Estimates from a network trained on simulations for possibly hypothetical materials (not first-principles results).

rubidium perchlorate (space group Pnma, orthorhombic) was studied in ML-HSE06 hybrid DFT, where its electronic permittivity equals 2.13. As(TeO4)F (space group Pc, monoclinic) was studied in ML-r2SCAN meta-GGA, where its electronic permittivity equals 3.67. Within ML-r²SCAN+U and HSE06, nickel orthosilicate (space group Pnma, orthorhombic) is found to have an electronic permittivity of 3.48. Be35AuO36 (space group P-1, triclinic) was studied in ML-HSE06 hybrid DFT, where its electronic permittivity equals 3.12. Within ML-r2SCAN meta-GGA, Ra2MgWO6 (space group P21/c, monoclinic) is found to have an electronic permittivity of 4.30. Ca5Te3Se2O20 (space group Aea2, orthorhombic) was studied in ML-r2SCAN meta-GGA, where its electronic permittivity equals 3.24. Within ML-HSEsol, Zn2Hg2TeSe3 (space group C2, monoclinic) is found to have an electronic permittivity of 8.3. C9H3F5O2 (space group P-1, triclinic) was studied in ML-HSE06 hybrid DFT, where its electronic permittivity equals 2.65. IrSbS (space group P21/c) was studied in ML-HSE06 hybrid DFT, where its electronic permittivity equals 13.2. Within ML-r2SCAN meta-GGA, KRaBP2O8 (space group P1, triclinic) is found to have an electronic permittivity of 2.53. Within ML-r2SCAN meta-GGA, SrAs10 (space group Cmc21) is found to have an electronic permittivity of 10.8. Zn3Al2Se6 (space group C2, monoclinic) was studied in ML-HSEsol, where its electronic permittivity equals 5.76. ordered Al0.75Sc0.25N (space group Cm, monoclinic) was studied in ML-HSE06 hybrid DFT, where its electronic permittivity equals 4.61. Within ML-r2SCAN meta-GGA, Li7BiS2 (space group C2/m, monoclinic) is found to have an electronic permittivity by r2SCAN of 5.65. ZnB10O16 (space group R3m) was studied in ML-r2SCAN meta-GGA, where its electronic permittivity equals 2.69. GaSbSe (space group Pnma, orthorhombic) was studied in ML-r2SCAN meta-GGA, where its electronic permittivity by r2SCAN equals 9.7.